Estimates for ideal, clean interfaces

trigonal SiTe$_{2}$(0001)/cubic Cu(100) junction; estimated r2SCAN+rVV10; work of separation: 1.57 J/m²
rhombohedral PtTe(0001)/rhombohedral InSe(0001) junction; estimated r2SCAN+rVV10 (remark: this method failed a lab check: work of separation); work of separation: 0.36 J/m²
rhombohedral LaAlO$_{3}$(10$\bar{1}$4)/rhombohedral GeTe(11$\bar{2}$0) junction; estimated r2SCAN+rVV10; work of separation: 0.78 J/m²
γ-Sr₂GeSe₄(010) on a cubic Cs₂PtCl₆(110) substrate; estimated r2SCAN+rVV10; work of separation: 0.37 J/m²
cubic YB$_{12}$(111)/cubic InSb(111)A junction; estimated r2SCAN+rVV10 (remark: this method failed a lab check: work of separation); work of separation: 1.74 J/m²
tetragonal AuI(001)/monoclinic ZnWO$_{4}$(010) junction; estimated r2SCAN+rVV10; work of separation: 0.26 J/m²
Fm-3m TaC(100) on P63/mmc Ti2GaN(10-11); estimated r2SCAN+rVV10; work of separation: 2.16 J/m²
cubic ZnSe(110)/cubic Bi$_{4}$Si$_{3}$O$_{12}$(110) junction; estimated r2SCAN+rVV10; work of separation: 0.45 J/m²
Zn(0001)–TiSi(210) (FeB structure) interface; estimated r2SCAN+rVV10 (remark: this method has passed no lab check, and failed one on pairs that react); work of separation: 1.91 J/m²
tetragonal Zr$_{2}$Si(001)/orthorhombic Ti$_{9}$Se$_{2}$(010) junction; estimated r2SCAN+rVV10; work of separation: 3.13 J/m²
Fm-3m PbTe(110) on Cmc21 HfGeTe4(010); estimated r2SCAN+rVV10; work of separation: 0.27 J/m²
tetragonal Zr$_{2}$Si(101)/tetragonal Sn(101) junction; estimated r2SCAN+rVV10; work of separation: 2.68 J/m²